CrSi5 (P4/mmm)
functional: ML-DFT-r2SCAN
unscreened plasma frequency: 4.3 eV

PdTa2C (P-3m1)
functional: ML-DFT-r2SCAN
unscreened plasma frequency: 4.8 eV

Ti3PuMg2S8 (R-3m)
functional: ML-DFT-r2SCAN
unscreened plasma frequency: 0.6 eV

Ru3VZn2 (Cmmm)
functional: ML-DFT-r2SCAN
unscreened plasma frequency: 4.8 eV